Neural-network predictions for possibly hypothetical materials.

interface of In0.9375Al0.0625As0.125P0.875 with GaAsSb (81.25% Sb) grown on InP(001) | ML-HSE06 + spin-orbit coupling (remark: this method failed a lab check) | ΔEc (GaAs0.1875Sb0.8125 relative to In0.9375Al0.0625As0.125P0.875): 0.36 eV
Hf2Si contact to AlGaN2 (0001) | ML-r2SCAN with HSE06 band edges (remark: this method failed a lab check) | electron injection barrier: 0.78 eV
monoclinic TaAl8Zn2 in C2/m, #12 | ML-r2SCAN | enthalpy of formation: -0.02 eV per atom
monoclinic Zr3Ta8N7 in C2/m, #12, (40-1) slab | ML-r2SCAN | surface energy γ: 2.31 J/m^2
In26GaP27 in F-43m, N on P's site | ML-HSE06 (remark: further charges may be stable) | ε(0/-) − Ev: 1.64 eV
monoclinic Mg5CdO6 in C2/m, #12, In substituting for Cd | ML-r2SCAN with HSE06 band edges (remark: further charges may be stable) | ε(+/0) − Ev: 4.37 eV
Pt3Sn(111) on LaPO4(001) (monazite structure) | ML-r2SCAN+rVV10 with HSE06 band edges | electron injection barrier: 3.88 eV
trigonal Hf3Hg2B5 in P-3m1, #164 | ML-r2SCAN | B0: 162 GPa
monoclinic lithium hexafluorohafnate in P21/c, #14 | ML-r2SCAN | predicted band gap Eg: 7.71 eV
amorphous Ge18Sb24Se58 | ML-r2SCAN+rVV10 (remark: a learned potential made the glass) | density ρ: 4.88 g/cc
trigonal lanthanum oxyselenide in P-3m1, #164, at 300 kelvin | ML-r2SCAN+rVV10 | isotope-pure lattice thermal conductivity (LTC): 11.2 W m-1 K-1
monoclinic ordered Zn0.4Mg0.6Se in P21, #4, (30-4) slab | ML-r2SCAN | valence band maximum below the vacuum level: 6.35 eV
LuZn2Zr2F15 in R3c | ML-PBE0 | static k value: 7.2
triclinic MoCuGe24Si32P6 in P1, #1, Mo-site vacancy | ML-r2SCAN with HSE06 band edges (remark: further charges may be stable) | ε(0/-) − Ev: 0.48 eV
melt-quenched amorphous Ge0.23Sb0.39Te0.16Se0.22 | ML-r2SCAN+rVV10 (remark: a learned potential made the glass) | formation energy per atom (E_form): 0.01 eV per atom
interface of InGaAs (93.75% In) with InAlAs (68.75% In) grown on InAs(001) | ML-HSE06 + spin-orbit coupling (remark: this method failed a lab check) | ΔEc (In0.6875Al0.3125As relative to In0.9375Ga0.0625As): 0.40 eV
W in Al at 800 K | ML-r2SCAN | segregation free energy at grain boundaries (ΔF_seg): -0.35 eV
melt-quenched amorphous Sn0.77Al0.13Zn0.1O1.84 | ML-r2SCAN+rVV10 (remark: a learned potential made the glass) | modulus of elasticity in tension: 131 GPa
cubic copper in Fm-3m, #225, dilute Y solute | ML-r2SCAN | heat of solution ΔH_sol from the pure element: 1.07 eV
GeSe (001) [Pnma]/BaMg2Bi2 (0001) [P-3m1] interface | ML-r2SCAN+rVV10 with HSE06 band edges | ΔEv (GeSe relative to BaMg2Bi2): -0.88 eV
Co2AsP3 in P21, P on As's site | ML-HSE06 (remark: further charges may be stable) | ε(+/0) − Ev: 0.19 eV
film of Cu (001) on B-ended AlB2 (10−14) | ML-r2SCAN+rVV10 (remark: this method failed a lab check) | work of separation W_sep: 2.95 J/m^2
triclinic Li4Ca16Sc3PO22 in P-1, #2 | ML-r2SCAN | static k value: 18.7
tetragonal Tb4P3S in I4/mmm, #139 | ML-r2SCAN+rVV10 | G: 68 GPa